Machine-learning estimates, not calculations

β-Si3N4 in P63/m, Ag on Si's site next to Be on Si's site; surrogate HSE06 (remark: shallow levels aren't counted); (+1/0) thermodynamic transition level above the valence band edge 0.17 eV
alpha-aluminum(III) oxide, carbon–nitrogen complex (C_O–N_i); ML-predicted HSE06 (remark: shallow levels aren't counted); (-1/-3) thermodynamic transition level above the valence band edge 5.56 eV